Y2C (10-14)/SnO (001) Schottky contact by ML-r2SCAN+rVV10 with HSE06 band edges (remark: this method failed a lab check) → Schottky barrier to the conduction band -0.2 eV
amorphous SiO2/HfO2 with an oxide layer of 75% Sn and 25% Li by ML-r2SCAN meta-GGA (remark: a learned potential made the glass; this method failed a lab check; the HfO2 is largely crystalline) → change in threshold voltage -0.27 V
BaLaZn3GaO7(10-10) surface (space group P63mc) by ML-r2SCAN meta-GGA → surface energy 1.1 J m-2
ML WSi2N4 in contact with ZrSiS by ML-r2SCAN+rVV10 → work of adhesion W_adh for rigid separation 0.3 J m-2